Estimates, from a fitted model

compound | ML-estimated Debye temperature Θ_D [K]
BiMgTe, 160
Pd2BaGe2, 230
Ta0.49Hf0.51, 150
MgCsP3O9, 460
RhTaP, 320
Ca3.67Sm0.33Bi3, 180
LaMnP, 300
TeSb2Bi4Se8, 180